Compound  Symmetry  Case  Functional  Remark  Result
amorphous zinc bismuth tellurium oxide (Bi/(Zn+Bi+Te) = 0.44, Te/(Zn+Bi+Te) = 0.07)  -  -  ML-r2SCAN+rVV10  a learned potential made the glass  formation energy per atom -1.39 eV/atom
NaxAg1−xNbO3 (x = 0.5)/lead titanate interface (substrate: SrTiO3(001))  -  -  an ML model of a dielectric-dependent hybrid+SOC  this method failed a lab check  hole barrier from Na0.5Ag0.5NbO3 into PbTiO3 -0.41 eV
a-Te-Ge-S (28 at.% Ge and 14 at.% S, balance Te)  -  -  ML-r2SCAN+D3  a learned potential made the glass  predicted bandgap energy with band tails omitted 1.05 eV
Mg5W  C2/m  (310) surface  ML-r2SCAN+rVV10  -  WF 3.73 eV
a-Al0.5Hf0.5O1.07Ta0.46 in contact with monolayer molybdenum diselenide  -  -  ML-r2SCAN with hybrid band edges  a learned potential made the glass; this method failed a lab check  conduction band discontinuity (barrier for electrons) 1.59 eV
Ir2 Ni1 O4  #62  -  ML-HSE  -  predicted band gap Eg 2.22 eV
amorphous Al63Zr22Y15 oxide  -  -  ML-r2SCAN+rVV10  a learned potential made the glass  modulus of elasticity in tension 139 GPa
Si4 Zr5  #160  -  ML-r²SCAN  -  rigidity modulus 82 GPa
Zn2(AsO4)(OH)  Pnnm  -  ML-r²SCAN  -  formation enthalpy -1.47 eV/atom
Bi2FeScO6  P21  N on O's site  ML-r2SCAN with HSE06 band edges  further charges may be stable  (0/−) defect level above the top of the valence band 1.18 eV
magnesium germanium arsenide (110)/strontium cyanamide (01-12) interface  -  -  ML-r2SCAN+rVV10  this method failed a lab check  work of separation per unit area 0.85 J m-2
Ge1 H1 In1 Sr1  #156  -  ML-r²SCAN  -  total (electronic + ionic) dielectric constant 21.1